Crystal	Space group	System	Functional	Remark	Result
film of cubic SrF₂(111) on cubic YN(100)	-	-	ML-r²SCAN+rVV10 with HSE06 band edges	-	VBO (SrF₂ relative to YN) -5.93 eV
germanium monosulfide	P2₁/m, no. 11	evaluated at temperature T = 300 K	ML-r²SCAN+rVV10	-	lattice contribution to thermal conductivity in the isotopically pure limit 4.6 W/(m K)
(123)-oriented lithium tetrachlorogallate surface	I4̄, no. 82	-	ML-r²SCAN+rVV10	-	specific surface energy 0.24 J m-2
SnAg₂P₂O₇	C2/c, no. 15	-	ML-r²SCAN	-	ε_s 15.1
GaW electrode on a-HfO₂	-	-	ML-r²SCAN	a learned potential made the glass; this method failed a lab check	metal gate effective work function 3.94 eV
Fe(110)/Sr-terminated SrHfO₃(010) interface	-	-	ML-r²SCAN+rVV10 with HSE06 band edges	-	n-type barrier height 1.94 eV
Rh₂Sb/α-Ga₂O₃(0001) Schottky junction	-	-	ML-r²SCAN with HSE06 band edges	this method failed a lab check	n-type barrier height 1.93 eV
NiAl(110)/ML SnSe₂ contact	-	-	ML-r²SCAN+rVV10	-	work per unit area to rigidly separate the interface 4.49 J m-2
(111)-oriented Fe₄WSiB₂ surface	I4/mcm, no. 140	-	ML-r²SCAN	-	specific surface energy 2.54 J m-2
film of cubic Y₃Al₅O₁₂(110) on orthorhombic Sr₂PdO₃(001)	-	-	ML-r²SCAN+rVV10 with HSE06 band edges	-	VBO (Y₃Al₅O₁₂ relative to Sr₂PdO₃) -1.74 eV
AlTcSi23O47	P1	-	ML-r²SCAN	-	electron effective mass m* 24.6 m₀
InAs–Al₀.₇₅In₀.₂₅N heterointerface (substrate: Al₀.₅₆₂₅Ga₀.₄₃₇₅N(101̄0))	-	-	ML-HSE06 with spin–orbit coupling	this method failed a lab check	CBO (In₀.₂₅Al₀.₇₅N relative to InAs) 0.89 eV
Si₀.₅₆₂₅Ge₀.₄₀₆₂₅Sn₀.₀₃₁₂₅–AlP₀.₀₆₂₅As₀.₉₃₇₅ heterointerface (substrate: Si₀.₂₈₁₂₅Ge₀.₇₁₈₇₅(001))	-	-	ML-HSE06 with spin–orbit coupling	this method failed a lab check	CBO (AlAs₀.₉₃₇₅P₀.₀₆₂₅ relative to Si₀.₅₆₂₅Ge₀.₄₀₆₂₅Sn₀.₀₃₁₂₅) 0.13 eV
bilayer Mn₂SbS₂	-	-	ML-r²SCAN+rVV10	this method failed a lab check	interfacial work of separation 0.458 J m-2
magnesium tungsten oxide	P2/c, no. 13	Al_Mg, defect formation energy minimized over growth conditions	ML-r²SCAN with HSE06 band edges	further charges may be stable	formation energy with the Fermi level at midgap -0.72 eV
(112̄2)-oriented hafnium diboride surface	P6/mmm, no. 191	-	ML-GGA-PBEsol	-	specific surface energy 3.48 J m-2